Estimates, from a fitted model

Each compound, then its ML-estimated E_g [electron volts]
Li$_{0.6}$Na$_{0.4}$I, 5.69
Cd1 N2 Sr2, 1.31
Ca2 O6 Pb1 Pt1, 1.79
ZnSb$_{1.98}$Pd$_{0.02}$, 0.64
As1 Ho2 K1 O7 (space group C2/c), 5.04
Ce1 Co3 Fe1 P12, 0.14
KBa2SmFe2Se7, 0.85
Fe4Pb7Se13, 0.38
Cu1 N2 V1, 0.82
H2 O2 Sr1, 6.17
CoH$_{2}$N$_{0.92}$B$_{0.08}$O$_{5}$, 3.02
As2 Ca3 O8, 5.40
Cs$_{3}$Sb$_{0.16}$Bi$_{1.84}$Cl$_{9}$, 3.06
CuFe$_{0.91}$Mn$_{0.09}$O$_{2}$, 1.28
BaPH$_{7}$CO$_{5}$N, 6.19
K1 Sc1 Se2, 2.43